Surrogate-model predictions

ML-r2SCAN+rVV10 run on cubic MgPd(110) covered by rock-salt ThP(100) finished: W_sep = 1.7 J m-2